ZnK6S4 in P63mc by ML-r²SCAN+rVV10 shifted to the HSE06 gap → ideal solar cell efficiency η (thickness L = 0.5 μm, direct absorption) 3.4 %
Zn2Nd3Sb3O14 in R-3m by ML-r²SCAN shifted to the HSE06 gap → index of refraction for c-polarized light (589 nm) 1.98
Pd21Cu8In7Mg12 in Cmm2 by ML-r2SCAN → imaginary permittivity ε″ at 633 nm 9.4
Mg4RhSeSn2 in P-6m2 by ML-r2SCAN → imaginary dielectric function ε_2 (interband only) at 3 eV 10.7
GdCaO3 in Pnma by ML-r²SCAN+U → elastic constant C12 82 GPa
CaRh2GaP in P4/nmm by ML-r2SCAN → reflectance at the dip minimum 45.5 %
AlCoSi in Fdd2 by ML-r2SCAN → imaginary dielectric function ε_2 (interband only) at 5 eV 15.4
CaTe2 in I4/mcm, temp. 300 K by ML-r2SCAN → frequency ω at which the normalized cumulative κ_L reaches 90% 96 cm-1